Calculated results with some random noise added

bixbyite In2O3 (space group Ia-3), N on O's site next to Si on In's site by approximate hybrid DFT (HSE06) (remark: N_O–Si_In(+5) has rearranged away from the named sites; N_O–Si_In(+5) may not be converged; the host may rearrange around N_O–Si_In(+5)) => binding energy (positive if they attract) (N_O(+4) + Si_In(+1) → N_O–Si_In(+5)) 0.14 eV
HZO (space group Pc, #7), N_O–W_Hf complex, ordered alloy by approximate hybrid DFT (HSE06) (remark: a level of N_O–W_Hf may be missing) => binding energy (positive if they attract) (between neutral defects) 2.53 eV
4H-SiC (space group P63mc), vacancy of Si next to interstitial O by approximate hybrid DFT (HSE06) (remark: v_Si–O_i(0) can rearrange into a lower defect; v_Si–O_i can rearrange into a lower defect; v_Si can rearrange into a lower defect) => binding energy (positive if they attract) (between neutral defects) 3.43 eV
monoclinic zirconia (space group P2_1/c, #14), Ga_Zr–Ge_Zr complex by approximate hybrid DFT (HSE06) => binding energy (positive if they attract) (between neutral defects) 0.64 eV
wurtzite AlN (space group P63mc), Hf on Al's site next to Sc on Al's site by approximate hybrid DFT (HSE06) => binding energy (positive if they attract) (Hf_Al(+1) + Sc_Al(0) → Hf_Al–Sc_Al(+1)) 0 eV
diamond cubic Si (space group Fd-3m), Al on Si's site next to N on Si's site by approximate hybrid DFT (HSE06) => binding energy (positive if they attract) (Al_Si(-1) + N_Si(+1) → Al_Si–N_Si(0)) 1.37 eV
polar orthorhombic hafnium oxide (space group Pca2_1, #29), Mg_Hf–Ta_Hf complex by approximate hybrid DFT (HSE06) (remark: some electrons of Mg_Hf–Ta_Hf(-5) may be the host's own; Mg_Hf–Ta_Hf(-5) may not be converged; some electrons of Ta_Hf(-3) may be the host's own) => binding energy (positive if they attract) (Mg_Hf(-2) + Ta_Hf(-3) → Mg_Hf–Ta_Hf(-5)) -0.4 eV
gallium nitride, As_N–Li_Ga complex by approximate hybrid DFT (HSE06) (remark: As_N–Li_Ga can rearrange into a lower defect) => binding energy (positive if they attract) (As_N(0) + Li_Ga(-2) → As_N–Li_Ga(-2)) 0.92 eV